Approximate values from a learned model for real and hypothetical materials (not first-principles results):

We ran ML-r²SCAN on a neutral Pd vacancy in SrPdMg4 [P-3c1] (Pd-rich) and found that its formation energy is 2.22 eV.

When In<sub>2</sub>ZrF<sub>6</sub>(311) [C2/m, #12] (from the bulk band edges) is calculated with ML-HSE, the ionization potential is 5.82 eV.

When Au<sub>3</sub>Cu/a-Al<sub>2</sub>O<sub>3</sub> is calculated with ML-r²SCAN (remark: a learned potential made the glass), the unrelaxed work of separation is 0.66 J/m².

We ran ML-r²SCAN on the (010) surface of LaP7 [P21/c] (from the bulk band edges) and found that its ionization potential is 4.96 eV.